Machine-learning estimates, not calculations

## rutile GeO$_2$, complex of La at the Ge position and Ge on the O site ($\mathrm{La_{Ge}}$–$\mathrm{Ge_{O}}$)
surrogate HSE06 results
remark: shallow levels aren't counted
(2-/-) CTL above the VBM: 3.46 eV

## zincblende GaP (space group F$\bar{4}$3m, no. 216), complex of Ti at the Ga position and As at the Ga position ($\mathrm{Ti_{Ga}}$–$\mathrm{As_{Ga}}$)
surrogate HSE06 results
pairing energy (energy cost of separating the pair) for $\mathrm{As_{Ga}}^{×}$ + $\mathrm{Ti_{Ga}}$′ -> ($\mathrm{As_{Ga}}$–$\mathrm{Ti_{Ga}}$)′: 0.2 eV

## β-Ga2O3 (space group C2/m), C on Ga's site next to Hf on Ga's site
estimated HSE06 results
pairing energy (energy cost of separating the pair) for neutral defects: 0.39 eV

## c-Si, complex of a Na interstitial and an Al substitutional ($\mathrm{Na_{i}}$–$\mathrm{Al_{Si}}$)
surrogate HSE06 results
pairing energy (energy cost of separating the pair) for neutral defects: 1.71 eV

## monoclinic ZrO2 (space group P21/c), Si on O's site next to interstitial Li
ML-predicted HSE06 results
pairing energy (energy cost of separating the pair) for neutral defects: 2.37 eV

## bixbyite In$_2$O$_3$, complex of Ti at the In position and Sc at the In position ($\mathrm{Ti_{In}}$–$\mathrm{Sc_{In}}$)
ML-predicted HSE06 results
remark: shallow levels aren't counted
(+/2+) CTL below the CBM: 2.45 eV

## alpha-quartz SiO2 (space group P3221), Ag on Si's site next to interstitial C
surrogate HSE06 results
remark: shallow levels aren't counted
(2-/-) CTL above the VBM: 4.65 eV

## rutile SnO$_2$ (space group P4$_2$/mnm, no. 136), complex of Sr at the Sn position and In at the Sn position ($\mathrm{Sr_{Sn}}$–$\mathrm{In_{Sn}}$)
ML-predicted HSE06 results
remark: shallow levels aren't counted
(0/+) CTL above the VBM: 0.4 eV